Properties predicted by machine learning for real and hypothetical materials.

compound; method; remark; modulus of elasticity [GPa]
Y0.67Si0.33O1.665 glass; ML-r2SCAN+rVV10; a learned potential made the glass; 102